Estimates, from a fitted model

For each compound: ML-estimated Debye temperature θ_D [K]; ML-estimated volume per atom V₀ [Å³]
LuGeTe3 164, 31
Y0.5C0.5MgRh 319, 16.3
ErZnPb 225, 23
RhSi1.9364P0.1236 451, 14.5
Si4Pt3 309, 15.6
MnAgAs 226, 17.9
SrMg2Bi2 225, 32
GaCu3Te2 212, 21
NdHf2GaCu12O19 409, 11.2
LiY2Si2Ge4 332, 19.3
CrCo3 558, 10.9
Gd3MnB7 549, 11.9
LaPtAs 238, 22
Mg0.6Nb0.4Fe2 429, 13.6
CaCuPd 270, 18.3
Li0.88Nb3O0.98N3.02 460, 10.6